Values estimated by a neural network for real and hypothetical materials:

- amorphous Ge36As34Si7Te23: an ML model of a learned potential density 4.93 g/cm³
- potassium triniobate [Cmcm, no. 63]: ML-r2SCAN meta-GGA mean electron effective mass 1.22 m_e
- In2PtRa6N [C2/m, no. 12]: ML-r2SCAN meta-GGA bulk modulus 19.7 GPa
- Sr2Mg2SnHg2GeTe8 [P-1]: ML-r2SCAN, averaged at 300 K, over all directions mean hole mass 0.66 mₑ
- HfRe/amorphous HfO2 stack: ML-r2SCAN meta-GGA (remark: a learned potential made the glass; this method failed a lab check) effective work function 3.59 eV
- Ti2MnBe [P4/mmm], (103) surface: ML-RPBE adsorption energy of OH by RPBE -1.97 eV
- Sn2Mg3O7 [Cmc21, no. 36]: ML-r2SCAN meta-GGA (remark: without LO-TO splitting) highest zone-center phonon frequency 723 cm-1
- amorphous Ba0.1Mg0.9O/Si3Ge interface: ML-r2SCAN with hybrid band edges (remark: a learned potential made the glass; this method failed a lab check) electron barrier 1.70 eV